Estimated by a model fitted to DFT

- YZn(100) grown on Os(0001): ML-r2SCAN+rVV10 work of separation 3.84 J/m²
- Ti5Te4(100) grown on Zr5Te6(11-20): ML-r2SCAN+rVV10 work of separation 0.65 J/m²
- TiW(110) [bcc (110)] grown on FeAl6(100): ML-r2SCAN+rVV10 work of separation 3.78 J/m²
- Au(111) grown on MgCu2(111): ML-r2SCAN+rVV10 work of separation 2.96 J/m²
- Fe(110) on top of Ta2C(0001): ML-r2SCAN+rVV10 (remark: this method has passed no lab check, and failed one on pairs that react) work of separation 5.47 J/m²
- SrMg(110) grown on Ni3Si(111): ML-r2SCAN+rVV10 work of separation 2.37 J/m²
- TaNi2(001) grown on BaTiF6(11-20): ML-r2SCAN+rVV10 (remark: this method failed a lab check: work of separation) work of separation 0.64 J/m²
- NiAl(110) grown on YPt3(110): ML-r2SCAN+rVV10 work of separation 4.4 J/m²
- Fe2B(101) grown on HgCdO2(100): ML-r2SCAN+rVV10 (remark: this method failed a lab check: work of separation) work of separation 1.89 J/m²
- Li(110) grown on Pb(100): ML-r2SCAN+rVV10 work of separation 1.19 J/m²
- V8N(100) grown on NbIr(110): ML-r2SCAN+rVV10 work of separation 5.58 J/m²
- Fe(110) on top of Sr-terminated SrHfO3(101): ML-r2SCAN+rVV10 (remark: this method failed a lab check: a work of adhesion's change between two substrates) work of separation 1.19 J/m²
- Pt(111) grown on CoGa(110): ML-r2SCAN+rVV10 work of separation 3.95 J/m²
- BaAg2(112) grown on ScGe(111): ML-r2SCAN+rVV10 work of separation 1.3 J/m²
- MnPd(101) grown on Ti3InN(100): ML-r2SCAN+rVV10 work of separation 3.11 J/m²
- Nb3Si2(110) grown on CuInS2(110): ML-r2SCAN+rVV10 (remark: this method failed a lab check: work of separation) work of separation 2.7 J/m²
- Sr3SiO(001) grown on Sr2SnS4(100): ML-r2SCAN+rVV10 work of separation 1.44 J/m²
- Y2C(0001) grown on BaPbO3(110): ML-r2SCAN+rVV10 (remark: this method failed a lab check: work of separation) work of separation 4.7 J/m²
- Ba3W2O9(01-12) grown on TiNiSn(110): ML-r2SCAN+rVV10 work of separation 1.23 J/m²
- Ti2GaN(0001) grown on hexagonal Si3N4(10-10): ML-r2SCAN+rVV10 (remark: this method failed a lab check: work of separation) work of separation 4.18 J/m²
- cubic TaN(100) grown on TiO2(100) [P4_2/mnm]: ML-r2SCAN+rVV10 (remark: this method failed a lab check: work of separation) work of separation 1.98 J/m²
- TiN(100) grown on AgBr(100): ML-r2SCAN+rVV10 (remark: this method failed a lab check: work of separation) work of separation 0.83 J/m²
- I4/mmm Pt2Si(112) on Fm-3m ThO2(111): ML-r2SCAN+rVV10 (remark: this method failed a lab check: work of separation) work of separation 1.01 J/m²
- BaPdS2(010) grown on LaSF(001): ML-r2SCAN+rVV10 work of separation 0.42 J/m²